- Ca₄Mn₃O₁₅Ga₃C (space group P6₃): ML-r2SCAN+U and HSE06 ω_LO,max 1307 cm-1
- NbCu₃Te₂Se₂ (space group Cmm2): ML-r2SCAN and r2SCAN+rVV10 ω_LO,max 314 cm-1
- GaZrNbO6 (space group P42nm): ML-r2SCAN+U and HSE06 ω_LO,max 800 cm-1
- Ca₂NI (space group P6̄2c): ML-r2SCAN and r2SCAN+rVV10 ω_LO,max 492 cm-1
- K2CaBeSi3As6 (space group P-1): ML-r2SCAN and r2SCAN+rVV10 ω_LO,max 524 cm-1
- Li₅BO₄ (space group Pbca): ML-r2SCAN ω_LO,max 1216 cm-1
- Cs2NiF4 (space group I4/mmm): ML-r2SCAN+U and HSE06 ω_LO,max 436 cm-1
- strontium tin oxide (SrSn₂O₃) (space group Pnma): ML-r2SCAN ω_LO,max 628 cm-1
- IrNb3(PO4)6 (space group R3): ML-r2SCAN ω_LO,max 1254 cm-1
- ScPS₃ (space group Fmm2): ML-r2SCAN+rVV10 and r2SCAN ω_LO,max 553 cm-1
- MgSrBaAsP (space group Cmc2₁): ML-r2SCAN and r2SCAN+rVV10 ω_LO,max 330 cm-1
- ordered Ba₀.₂Ca₀.₈Te (space group I4/mmm): ML-r2SCAN+rVV10 and r2SCAN ω_LO,max 216 cm-1